Learned estimates of DFT results for materials that may not exist (not calculations)

Crystal & Theory & Remark & Work of separation [J/m²] \\
\hline
P2$_{1}$/m MoTe$_{2}$(001)/P6$_{3}$mc AlN(10$\bar{1}$0) & ML-r²SCAN+rVV10 & this method failed a lab check & 0.5 \\